Machine-learning estimates, not calculations

At the ML-predicted HSE06 level, Na substituting for Hf immediately neighbouring the V_Hf defect in polar orthorhombic HfO2 shows a charge-conserving binding energy for Na_Hf(-3) + v_Hf(-4) → Na_Hf–v_Hf(-7) of -1.31 eV. According to ML-HSE06, B on C's site next to In on C's site in C in Fd-3m has a binding energy (positive if they attract) (Fermi level at mid-gap) of -1 eV. According to ML-HSE06, a single Ta atom replacing Hf and one Ta atom in place of a host Hf atom side by side in HfZrO4 in Pc (an ordered alloy) has a binding energy of the 0 complex of 0.23 eV. According to ML-predicted HSE06, a nearest-neighbor pair of a Ga_N substitution and calcium substituting for aluminum in w-AlN has a stabilization energy of the pair in Ca_Al(-1) + Ga_N(+1) → Ca_Al–Ga_N(0) of 1.15 eV. According to ML-predicted HSE06, substitutional S on the O sublattice paired with interstitial Cl in monoclinic Ga2O3 has a stabilization energy of the pair in S_O(+4) + Cl_i(+1) → S_O–Cl_i(+5) of -0.62 eV.